monoclinic Bi$_2$ScAlO$_6$ in P2$_1$/c, no. 14, Bi monovacancy by ML-DD-RSH-CAM (remark: further charges may be stable) => trap level E$_t$ − E$_v$ (0/1-) 0.8 eV
monoclinic Hf$_2$RhIrAs$_2$ in Pm, no. 6, Li replacing As by ML-DD-RSH-CAM (remark: further charges may be stable) => trap level E$_t$ − E$_v$ (0/1-) 0.0 eV
monoclinic ScBiSe$_3$ in P2$_1$/m, no. 11, antisite Bi on the Se sublattice by ML-DD-RSH-CAM (remark: further charges may be stable) => trap level E$_t$ − E$_v$ (0/1-) 0.5 eV
rhombohedral EuMg(CO$_3$)$_2$ in R$\bar{3}$, no. 148, Cl replacing O by ML-HSE06 (remark: further charges may be stable) => trap level E$_t$ − E$_v$ (0/1-) 2.1 eV
K9H5C5O15 in P21/c, Nd on K's site by ML-DD-RSH-CAM (remark: further charges may be stable; 4f levels left out) => trap level E$_t$ − E$_v$ (0/1-) 7.9 eV
Zn2SeS in R3m, O on Se's site by ML-r2SCAN with HSE06 band edges (remark: further charges may be stable) => trap level E$_t$ − E$_v$ (0/1-) 2.7 eV
TiHf7O16 in Immm, Ti vacancy by ML-HSE06 (remark: further charges may be stable) => trap level E$_t$ − E$_v$ (0/1-) 1.4 eV
hexagonal WSe$_2$ in P6$_3$/mmc, no. 194, vanadium replacing W by ML-HSE06 (remark: further charges may be stable) => trap level E$_t$ − E$_v$ (0/1-) 0.2 eV
orthorhombic SrO$_2$ in Pnma, no. 62, N replacing O by ML-HSE06 (remark: further charges may be stable) => trap level E$_t$ − E$_v$ (0/1-) 3.1 eV
tetragonal Zn$_2$GeSiP$_4$ in I$\bar{4}$, no. 82, Al replacing Ge by ML-HSE06 (remark: further charges may be stable) => trap level E$_t$ − E$_v$ (0/1-) 0.0 eV
monoclinic CdAl$_2$Te$_4$ in Pc, no. 7, Al monovacancy by ML-r2SCAN+rVV10 with HSE06 band edges (remark: further charges may be stable) => trap level E$_t$ − E$_v$ (0/1-) 0.7 eV
Al2SiO5 in Pnnm, V on Al's site by ML-r2SCAN with HSE06 band edges (remark: further charges may be stable) => trap level E$_t$ − E$_v$ (0/1-) 5.5 eV